Estimates from a network trained on simulations (not simulated directly)

BIn2Se12V6 [I4_1md] | ML-r2SCAN+rVV10 | elastic stiffness constant C44 30 GPa